Q: What does ML-DFT-r2SCAN give for PdRh4Si2 in R-3m?
A: The longitudinal speed of sound is 5.8 km/s.